β-Al₀.₅In₀.₂₅Ga₁.₂₅O₃/β-Al₀.₇₅Ga₁.₂₅O₃ on β-Al₀.₂₅Ga₁.₇₅O₃(2̄01) by an ML model of a dielectric-dependent hybrid + SOC (remark: this method failed a lab check) → VBM of β-Al₀.₅In₀.₂₅Ga₁.₂₅O₃ relative to β-Al₀.₇₅Ga₁.₂₅O₃ 0.28 eV
a-Y₀.₇Al₀.₃O₁.₀₉N₀.₂₇/1L WS₂ stack by ML-r2SCAN with hybrid band edges (remark: a learned potential made the glass; this method failed a lab check) → electron injection barrier 2.74 eV